ML-r2SCAN+rVV10 gives antimony(0001) in contact with niobium carbide (110) (rock salt type) (remark: this method failed a lab check) a reversible work per unit area to separate the interface into two free surfaces of 1.71 J m⁻².

ML-r2SCAN+rVV10 predicts that TiN(001) on CaWO4(001) (scheelite structure) (remark: this method failed a lab check) has a reversible work per unit area to separate the interface into two free surfaces of 0.75 J m⁻².

ML-r2SCAN+rVV10 gives Sc(0001) on Pd2Si(10−11) (Fe2P structure) (remark: this method failed a lab check) a reversible work per unit area to separate the interface into two free surfaces of 3.53 J m⁻².

ML-r2SCAN+rVV10 predicts that aluminum(111) in contact with BaO-terminated barium stannate (001) (cubic perovskite type) (remark: this method failed a lab check) has a reversible work per unit area to separate the interface into two free surfaces of 0.81 J m⁻².